Estimated by a model fitted to DFT

estimated r2SCAN+rVV10 gives Fm-3m Co2MnGe(111) on P4/nmm LaOF(101) (remark: this method failed a lab check: work of separation) a separation work of 1.65 J m-2.